Machine-learning estimates, not calculations

estimated r2SCAN+rVV10 run on SnO2 (110) on a ZrGeO4 (112) substrate finished: work of separation = 1.29 J/m²